Learned estimates of DFT results (not first-principles results).

According to ML-r2SCAN, NiScSbO5 (space group C2/c) has a formation energy from the elements of -2.15 eV/atom. According to ML-r2SCAN, Ba3Cu3(PO4)4 (space group P21/c) has a formation energy from the elements of -2.46 eV/atom. According to ML-r2SCAN+U and HSE06, LuZn2O5 (space group Cc) has an electronic dielectric constant of 3.96. At the ML-r2SCAN with hybrid band edges level, an Er0.7Si0.3O1.65/3C-SiC stack (remark: a learned potential made the glass; this method failed a lab check; 4f levels left out) shows a conduction band offset (barrier for electrons) of 3.13 eV. At the ML-r2SCAN+rVV10 with HSE06 band edges level, the TaAs(001)/AgInTe2(001) contact (remark: this method failed a lab check) shows a φ_Bn of 0.45 eV. At the ML-r2SCAN level, VNbGaC (space group P63mc) shows a formation energy from the elements of -0.57 eV/atom. At the ML-r2SCAN level, Rh3S4 (space group Pmn21) shows a predicted band gap of 0.00 eV. According to ML-r2SCAN, the Ag–Sn antisite pair in SnAg3 (space group I4/mmm) (charge: 0) has a ΔE for site exchange of a nearby atom pair of 0.37 eV. According to ML-r2SCAN+rVV10 with HSE06 band edges, monolayer MoSSe (Se side down) on Ca2N (remark: this method failed a lab check) has a φ_Bn of 0.44 eV. At the ML-r2SCAN+rVV10 and HSE06 level, CsHBrF (space group Pm) shows a static dielectric constant ε_0 of 5.87. At the ML-r2SCAN with HSE06's shift level, melt-quenched amorphous Ta17.4Hf5.5Zr4.3Ge3.3O69.6 (remark: a learned potential made the glass; this method failed a lab check) shows a predicted optical band gap E_g from the Tauc plot of 4.82 eV. According to ML-r2SCAN+U, the Ca3MoO6 (0001) surface (space group R-3c) has an IP of 5.09 eV.